Values estimated by a neural network for materials that may not exist

Calculations on amorphous B53Y30Ba17 oxide with ML-r2SCAN+rVV10 (remark: a learned potential made the glass) yield a Young's modulus (Y) of 64 GPa.
Calculations on a-SiLaMgON (24.8 at.% Si, 13.1 at.% La, 5.7 at.% Mg, 19.8 at.% O and 36.7 at.% N) with ML-r2SCAN+rVV10 (remark: a learned potential made the glass) yield a Young's modulus (Y) of 126 GPa.
Calculations on a-O-Co-B (41 at.% Co and 15 at.% B, balance O) with ML-r²SCAN (remark: a learned potential made the glass; the modulus is about 15% above a fully relaxed glass's) yield a Young's modulus (Y) of 91 GPa.
Calculations on amorphous Al67Si33 oxynitride with 25% N with ML-r2SCAN+rVV10 (remark: a learned potential made the glass) yield a Young's modulus (Y) of 158 GPa.
With ML-r2SCAN+rVV10, we obtain for amorphous As54Sn17Se29 (remark: a learned potential made the glass) a Young's modulus (Y) of 27.3 GPa.
With ML-r2SCAN+rVV10, we obtain for amorphous B45Hf43Si12 oxide (remark: a learned potential made the glass) a Young's modulus (Y) of 84 GPa.
With ML-r2SCAN+rVV10, we obtain for a-Te-Sb-Ga (27 at.% Sb and 16 at.% Ga, balance Te) (remark: a learned potential made the glass) a Young's modulus (Y) of 23.2 GPa.
Calculations on amorphous zirconium silicon sodium oxide (Si/(Zr+Si+Na) = 0.37, Na/(Zr+Si+Na) = 0.21) with ML-r2SCAN+rVV10 (remark: a learned potential made the glass) yield a Young's modulus (Y) of 82 GPa.